Estimates from a network trained on simulations for possibly hypothetical materials (not calculations).

ML-r²SCAN gives orthorhombic MgAlON (Pca2$_{1}$) a largest longitudinal component of the piezoelectric stress tensor in any direction of 1.6 C/m2.